Learned estimates of DFT results for possibly hypothetical materials:

Fm-3m LiF(100) on Pm-3m Ca3BiN(110); ML-r2SCAN+rVV10 with HSE06 band edges; conduction-band edge of the film above that of the substrate 3.47 eV
orthorhombic perovskite BaTiO3(010)/orthorhombic Ca2SiO4(100) heterojunction; ML-r2SCAN+rVV10 with HSE06 band edges; conduction-band edge of the film above that of the substrate -2.30 eV
orthorhombic Gd3GaO6(110)/trigonal HfS2(0001) heterojunction, lattice match 2; ML-r2SCAN+rVV10 with HSE06 band edges (remark: 4f levels left out); conduction-band edge of the film above that of the substrate 3.92 eV
P63mc CdBr2(0001) [4H polytype] on F-43m InP(100), fit 2; ML-r2SCAN+rVV10 with HSE06 band edges; conduction-band edge of the film above that of the substrate -0.51 eV